Surrogate-model predictions

Formula & Space group & Case & Method & Remark & Result \\
\hline
silicon & - & extra F atom between lattice sites in the first coordination shell of Se occupying one Si site & surrogate HSE06 & - & binding energy (attraction positive) for Se_Si(+1) + F_i(-1) → Se_Si–F_i(0) 1.09 eV \\
rock-salt MgO & - & substitutional Fe on the Mg site immediately neighbouring a single Al atom replacing Mg & surrogate HSE06 & shallow levels aren't counted & ε(+3/+2) referenced to the valence band edge 0.21 eV \\
hexagonal GaN & - & single S atom replacing N in the first coordination shell of substitutional F on the N site & ML-estimated HSE06 & - & binding energy (positive if they attract) (F_N(+2) + S_N(+1) → F_N–S_N(+3)) -0.79 eV \\
polar orthorhombic HfO2 & Pca21 & nearest-neighbour pair of Sn at a site normally held by Hf and a single Mg atom replacing Hf & ML-predicted HSE06 & - & defect-pair binding energy for Mg_Hf(-2) + Sn_Hf(-2) → Mg_Hf–Sn_Hf(-4) -0.31 eV \\
zinc-blende SiGe & - & Sn occupying one Ge site as a nearest neighbour of N substituting for Si, an ordered alloy & ML-estimated HSE06 & shallow levels aren't counted & transition level below conduction band (0/-1) 0.37 eV \\
AlN & P63mc & interstitial Ni atoms with charge +1, wurtzite & ML-r2SCAN & - & migration barrier 0.98 eV \\
In2O3 & Ia-3 & migration of interstitial Ga, bixbyite, charge +1 & ML-predicted r2SCAN & - & rate-limiting migration barrier 0.97 eV \\
Ge-I & - & Ni_i interstitial beside an extra, interstitial H atom & ML-HSE06 & - & binding energy in the neutral charge state 0.47 eV \\
zinc-blende ZnS & - & Re on Zn's site next to Sn on Zn's site & ML-HSE06 & - & binding energy for Re_Zn(0) + Sn_Zn(0) → Re_Zn–Sn_Zn(0) 0.44 eV \\
C & Fd-3m & B migration by the interstitial mechanism, diamond-cubic, charge 0 & ML-estimated r2SCAN & - & migration barrier 1.36 eV \\
β-Si3N4 & - & Si_N substitutional defect next to the Ca_Si substitutional defect & ML-predicted HSE06 & - & binding energy of the pair in charge state +1 4.27 eV \\
zinc-blende SiC & - & In_C substitutional defect adjacent to the S-on-C substitution & ML-HSE06 & shallow levels aren't counted & energy of the +3/+2 transition below the conduction band bottom 1.97 eV \\